| Crystal | Symmetry | Method | Predicted energy band gap [eV] |
|---|---|---|---|
| La$_{6}$Sc$_{2}$Nb$_{3}$Pd$_{12}$W | P6$_{3}$/mmc | ML-DFT-r2SCAN | 0.00 |